Values estimated by a neural network for possibly hypothetical materials

ML-r²SCAN with HSE06 band edges run on ScNi on zinc telluride (001) (remark: this method failed a lab check) finished: electron barrier = 0.88 eV
ML-r²SCAN+rVV10 run on triclinic C6H8N10S2Zn (#2) finished: shear modulus = 7.6 GPa
ML-DFT-HSE06 run on monoclinic Al10MgO16 (10-2) (#10), from the bulk band edges finished: ionization potential = 8.56 eV
an ML model of the study of a defect (r²SCAN+rVV10, against HSE06's band edges) run on monoclinic germanium disulfide (GeS2) (#14), point defect Sb(Ge) (remark: further charges may be stable) finished: defect's formation energy in mid-gap, under the growth that favours it = 1.17 eV
ML-DFT-r2SCAN run on tetragonal AgPdV3 (#107) finished: predicted band gap = 0.00 eV
ML-r²SCAN+rVV10 run on amorphous Sb28Ge13S59 (remark: a learned potential made the glass) finished: density = 3.71 g/cm³
ML-r²SCAN+rVV10 run on Ge0.73Ti0.14Sn0.13O2 glass (remark: a learned potential made the glass) finished: formation energy = -1.90 eV/atom
ML-HSE06 + spin-orbit coupling run on In0.625Ga0.375As/GaAs on GaAs(001) (remark: this method failed a lab check) finished: electron barrier from the first layer into the second = 0.47 eV